Machine-learning estimates.

ML-r2SCAN+rVV10 with HSE06 band edges run on Cu(001)–rock salt-type BaO(001) interface finished: Schottky barrier to the conduction band = 1.30 eV
ML-r2SCAN+rVV10 with HSE06 band edges run on Ru(0001) on YF3(111) (β-YF3 structure) finished: Schottky barrier to the conduction band = 4.17 eV
ML-r2SCAN+rVV10 with HSE06 band edges run on Pt3Sn(111) on Ga2O3(11−20) (corundum structure) finished: Schottky barrier to the conduction band = 1.04 eV
ML-r2SCAN+rVV10 with HSE06 band edges run on Pd(001)–Ca-terminated orthorhombic perovskite-type CaSnO3(010) interface finished: Schottky barrier to the conduction band = 1.17 eV